Output of a DFT surrogate for known or invented materials (not simulated directly).

compound	method	remark	mass per unit volume [g cm⁻³]
amorphous Zr<sub>0.68</sub>N<sub>0.32</sub>	ML-r²SCAN	a learned potential made the glass	6.5
amorphous Te54La27Si19 oxide	ML-r2SCAN+rVV10	a learned potential made the glass	5.2
amorphous La<sub>0.52</sub>Si<sub>0.48</sub>O<sub>x</sub>	ML-r2SCAN+rVV10	a learned potential made the glass	4.8
amorphous W<sub>0.64</sub>Ge<sub>0.36</sub>O<sub>x</sub>	ML-r2SCAN+rVV10	a learned potential made the glass	4.9
amorphous In<sub>0.43</sub>Si<sub>0.31</sub>W<sub>0.26</sub>O<sub>x</sub>	ML-r2SCAN+rVV10	a learned potential made the glass	5.3
amorphous lanthanum zirconium oxynitride (La<sub>0.7</sub>Zr<sub>0.3</sub>O<sub>1.12</sub>N<sub>0.354</sub>)	ML-r2SCAN+rVV10	a learned potential made the glass	6.0
amorphous hafnium-boron (20 at.% Hf and 80 at.% B)	ML-r²SCAN	a learned potential made the glass	8.5
amorphous Te<sub>0.43</sub>In<sub>0.31</sub>Se<sub>0.21</sub>Si<sub>0.05</sub>	ML-r2SCAN+rVV10	a learned potential made the glass	5.4